Estimates for ideal, clean interfaces

Calculations on MgCu<sub>2</sub> (110) (Fd-3m) grown on Ba<sub>2</sub>NF (0001) (R-3m) with estimated r2SCAN+rVV10 (remark: this method failed a lab check: work of separation) yield a W<sub>sep</sub> of 1 J/m². Calculations on BaMoO<sub>3</sub> (110) (Pm-3m) grown on TbZn (110) (Pm-3m) with estimated r2SCAN+rVV10 yield a W<sub>sep</sub> of 2.2 J/m². Calculations on niobium diantimonide (20-1) (C2/m) grown on titanium dioxide (100) (P4<sub>2</sub>/mnm) with estimated r2SCAN+rVV10 (remark: this method failed a lab check: work of separation) yield a W<sub>sep</sub> of 0.5 J/m². Calculations on Ru<sub>2</sub>Si (010) (Pnma) grown on platinum (111) (Fm-3m) with estimated r2SCAN+rVV10 yield a W<sub>sep</sub> of 4.4 J/m². With estimated r2SCAN+rVV10, we obtain for I-42d AgAlS2(101) on Fd-3m MgAl2O4(100) a W<sub>sep</sub> of 2 J/m². Calculations on Pbcn W2C(010) on I4/mmm BaO2(110) with estimated r2SCAN+rVV10 (remark: this method failed a lab check: work of separation) yield a W<sub>sep</sub> of 3 J/m². With estimated r2SCAN+rVV10, we obtain for scandium diboride (10-11) (P6/mmm) grown on neodymium scandate (100) (Pnma) (remark: this method failed a lab check: work of separation) a W<sub>sep</sub> of 1.9 J/m². With estimated r2SCAN+rVV10, we obtain for barium hexafluorogermanate (10-10) (R-3m) grown on lutetium niobate (010) (C2/c) a W<sub>sep</sub> of 0.6 J/m². Calculations on F-43m AlAs(110) on Pnma CaZrO3(100) with estimated r2SCAN+rVV10 yield a W<sub>sep</sub> of 2 J/m². Calculations on tungsten carbide (11-20) (P-6m2) grown on beryllium sulfide (100) (F-43m) with estimated r2SCAN+rVV10 (remark: this method failed a lab check: work of separation) yield a W<sub>sep</sub> of 2.3 J/m². Calculations on chromium dioxide (100) (P4<sub>2</sub>/mnm) grown on Sr<sub>2</sub>Nb<sub>5</sub>O<sub>9</sub> (001) (P4/mmm) with estimated r2SCAN+rVV10 yield a W<sub>sep</sub> of 2.4 J/m². With estimated r2SCAN+rVV10, we obtain for Cs<sub>2</sub>PtC<sub>2</sub> (11-20) (P-3m1) grown on silica (001) (P4<sub>1</sub>2<sub>1</sub>2) a W<sub>sep</sub> of 2.1 J/m². With estimated r2SCAN+rVV10, we obtain for Cu<sub>3</sub>Al (100) (Pmmn) grown on nickel monoboride (010) (Cmcm) a W<sub>sep</sub> of 3 J/m². With estimated r2SCAN+rVV10, we obtain for tungsten disilicide (110) (I4/mmm) grown on HfGeTe<sub>4</sub> (010) (Cmc2<sub>1</sub>) (remark: this method failed a lab check: work of separation) a W<sub>sep</sub> of 0.8 J/m². Calculations on BaNb<sub>4</sub>O<sub>6</sub> (001) (P4/mmm) grown on niobium tetratelluride (100) (P4/mcc) with estimated r2SCAN+rVV10 yield a W<sub>sep</sub> of 0.9 J/m². With estimated r2SCAN+rVV10, we obtain for magnesium (0001) (P6<sub>3</sub>/mmc) grown on Pt<sub>3</sub>Si (110) (C2/m) a W<sub>sep</sub> of 3.3 J/m².